Predictions of a model fitted to DFT for real and hypothetical materials

- glassy Sc71Sb29: ML-r²SCAN+rVV10 (remark: a learned potential made the glass) energy of formation ΔEf -0.59 eV/atom
- amorphous Sb3Se84Te13: ML-r²SCAN+rVV10 (remark: a learned potential made the glass) energy of formation ΔEf 0.09 eV/atom
- In41Se33As26 glass: ML-r²SCAN+rVV10 (remark: a learned potential made the glass) energy of formation ΔEf -0.36 eV/atom
- glassy W38Al32Si17Sn13: ML-r2SCAN (remark: a learned potential made the glass) energy of formation ΔEf 0.16 eV/atom
- glassy Ni51B20Ge17Fe12: ML-r2SCAN (remark: a learned potential made the glass) energy of formation ΔEf -0.11 eV/atom
- Lu2O3-doped SiO2 glass (3.6 mol% Lu2O3): ML-r²SCAN+rVV10 (remark: a learned potential made the glass) energy of formation ΔEf -3.02 eV/atom
- amorphous Ta46Bi31P23 oxide: ML-r²SCAN+rVV10 (remark: a learned potential made the glass) energy of formation ΔEf -2.48 eV/atom
- S55Te23Al22 glass: ML-r²SCAN+rVV10 (remark: a learned potential made the glass) energy of formation ΔEf -0.53 eV/atom